CuIn0.23Al0.77Te2; ML-estimated bandgap; 1.71 eV
Sm0.5Tm0.5BSb2O8; ML-estimated bandgap; 3.75 eV
SnCdEuS4; ML-estimated bandgap; 2.20 eV
CaNaBSF10; ML-estimated bandgap; 8.65 eV
Sn0.85Ge0.15Se; ML-estimated bandgap; 0.86 eV
AgBiO0.98Se1.02; ML-estimated bandgap; 0.99 eV
Ge1.9Si0.1H2O3; ML-estimated bandgap; 4.41 eV
CsAg2Cl3; ML-estimated bandgap; 3.31 eV
V4InLiP2O17; ML-estimated bandgap; 4.15 eV
Tl0.15Li0.85I; ML-estimated bandgap; 2.93 eV
Fe5La3O12; ML-estimated bandgap; 1.92 eV
Cd0.11Hg0.89Te; ML-estimated bandgap; 0.89 eV
Pb0.99In0.01Se; ML-estimated bandgap; 0.27 eV
PrH3C3N6; ML-estimated bandgap; 3.98 eV
Mg0.08Ca0.92F6; ML-estimated bandgap; 4.06 eV
BAgS2; ML-estimated bandgap; 3.25 eV